Ti4NbNi5 in P4/mmm by ML-DFT-r2SCAN → largest spin moment within a sphere 0.55 μB
Cr2CuAl3 in P-4m2 by ML-DFT-r2SCAN → largest spin moment within a sphere 2.90 μB
Nb2Zr3Fe2 in C2/m, no. 12 by ML-DFT-r2SCAN → largest spin moment within a sphere 1.57 μB
La2Y2MnSe7 in Cm, no. 8 by ML-r2SCAN+rVV10 → largest spin moment within a sphere 4.35 μB